Machine-learning estimates.

With ML-r2SCAN, we obtain for ZnW3 in Fm-3m, no. 225 (remark: without LO-TO splitting) a highest zone-center phonon of 233 cm⁻¹. With ML-r2SCAN, we obtain for SrSiZnP in P21/c a formation energy of -0.7 eV per atom. With ML-r2SCAN, we obtain for a GeZn electrode on a-SiO2 (remark: a learned potential made the glass) a unrelaxed work of separation of 0.2 J/m². Calculations on the Mn4Ag3Zn (120) surface in Pmmm, no. 47 with ML-r2SCAN yield a surface energy of 1.3 J/m². With ML-r2SCAN, we obtain for Sc2In2Ir2AgZn in P-4m2, no. 115 a formation energy of -0.5 eV per atom. With ML-G0W0 with spin-orbit coupling, we obtain for Na2BiAsSe4 in P2/m, no. 10 a predicted band gap of 1.2 eV. With ML-r2SCAN, we obtain for W55Sc38Mg7 amorphous alloy (at.%) (remark: a learned potential made the glass) a formation energy of 0.3 eV/atom. Calculations on the IrSn2/ZnO(000-1) interface with ML-r2SCAN yield an interface energy of 1.2 J/m². Calculations on a-Ga14Sb10Te41Se35 (at.%) with an ML model of a learned potential yield a density of 5.3 g/cm³. With ML-r²SCAN+rVV10, we obtain for monolayer HfSe2 on TiSe2 a unrelaxed work of separation of 0.3 J/m². With ML-r²SCAN+rVV10 with HSE06 band edges, we obtain for ML GeSe on a RuAl(110) electrode (remark: this method failed a lab check) an electron barrier of 0.9 eV. With ML-r2SCAN, we obtain for a neutral Zn vacancy in Mg2HgZnS4 in C2/c, no. 15 (Zn-rich) a formation energy of 4.4 eV. Calculations on β-AlYO3/β-Al0.5Ga1.5O3 on β-Al1.25In0.25Ga0.5O3(010) with an ML model of a dielectric-dependent hybrid + SOC (remark: this method failed a lab check) yield an electron barrier from the first layer into the second of -1.7 eV. Calculations on a-(SnO2)0.746(HfO2)0.218(B2O3)0.036 with ML-r²SCAN+rVV10 (remark: a learned potential made the glass) yield a density of 7.0 g/cm³. With ML-HSE06, we obtain for a Ti atom occupying an Al lattice site in Ba3Sr3Al4Co4O18 in I-4, no. 82 (remark: further charges may be stable) a transition level above valence band (+1/0) of 2.6 eV. Calculations on NbS in P6_3/mmc, no. 194 with ML-r2SCAN yield a formation energy of -1.0 eV per atom.